ML-r2SCAN+rVV10 gives an orthorhombic AlInN2(010) [wurtzite (10-10)]/orthorhombic Ca2SnO4(101) junction (remark: this method failed a lab check) an interface separation energy of 1.54 J m-2.
an ML model of a dielectric-dependent hybrid with spin–orbit coupling predicts that K0.5Ag0.5SbO3/KTaO3 on YSc0.25In0.75O3(001) (remark: this method failed a lab check) has a valence band offset E_v(K0.5Ag0.5SbO3) − E_v(KTaO3) of 0.53 eV.
an ML model of a learned potential gives germanium-antimony-tellurium glass (11 at.% Ge, 5 at.% Sb and 84 at.% Te) a mass density ρ_m of 5.66 g/cc.
ML-RPBE predicts that a (210)-oriented surface of niobium iridium silicide (NbIrSi) (#62) has a RPBE ΔE_ads(*H) of -0.58 eV.
ML-r2SCAN with HSE06 band edges gives Al_Zr in Zr3GeO8 (#121) (at the chemical potential limit most favorable to the defect) (remark: further charges may be stable) an E_form (E_F at midgap) of 0.32 eV.
ML-r2SCAN+rVV10 with HSE06 band edges gives a tetragonal TaAs(103) contact on trigonal La2O3(01-11) (remark: this method failed a lab check) an electron injection barrier of 2.22 eV.
ML-DFT-HSE06 gives manganese niobium selenide (MnNb2Se6) (#12) a predicted band gap of 0.00 eV.
ML-r2SCAN+rVV10 predicts that the (10-2) Sr2AlSbO5 surface (#4) has an IP of 4.77 eV.
ML-r2SCAN+rVV10 gives the (0001) ordered Ba0.5Sr0.5Mg1.5Zn1.5O4 surface (#148) (from the bulk band edges) an IP of 3.94 eV.
ML-DFT-r2SCAN gives K2CdCr2O8·2H2O (#2) a predicted band gap of 3.09 eV.
ML-DFT-r2SCAN gives Nb6WNi intermetallic (#139) a shear modulus of elasticity of 61 GPa.
ML-r2SCAN+rVV10 predicts that the (20-1) surface of Tl2HfO3 (P21/m) has an IP of 4.87 eV.
ML-DFT-r2SCAN predicts that SrAuCu3 intermetallic (#63) has an ω_p of 4.60 eV.
ML-r2SCAN+rVV10 gives a C15 HfMo2(111)/K2PdI6(111) [Fm-3m] junction (remark: this method failed a lab check) an interface separation energy of 2.38 J m-2.
ML-r2SCAN+rVV10 gives NaNO3 (#167) a predicted band gap of 3.69 eV.
ML-DFT-r2SCAN predicts that Si(111) contacted by ScIr2, with segregated Ga has an interfacial energy per unit area (γ_int) of -0.36 J m-2.
ML-DFT-r2SCAN predicts that Sr3La2Tl6Si15Pd9 (#187) has a predicted band gap of 0.00 eV.
ML-r2SCAN+rVV10 predicts that a neutral Te vacancy in LiIn4Ga3As6Te2 (P-4m2) (Te-rich) has an energy of formation of 2.27 eV.
ML-DFT-r2SCAN predicts that neutral Vac_Cd in potassium cadmium vanadium oxide (KCdVO4) (#63) (cadmium-rich environment) has an energy of formation of 5.88 eV.
ML-DFT-r2SCAN predicts that the (0001) NaTi2(PO4)3 surface (#167) has an IP of 6.57 eV.
ML-DFT-r2SCAN gives RhSb on a HfSiO4 substrate (remark: a learned potential made the glass; this method failed a lab check) an effective metal work function of 4.93 eV.
ML-DFT-r2SCAN gives Zr2TeHO3 (#2) a bulk elastic modulus of 58 GPa.
ML-r2SCAN+rVV10 gives Hf14.6Si11.3Al10.6O55.3N8.3 glass (remark: a learned potential made the glass) a material density of 5.76 g/cc.
ML-r2SCAN+rVV10 predicts that the (11-1) C12H8Hg2Cl4N6 surface (#2) (from the bulk band edges) has an IP of 6.94 eV.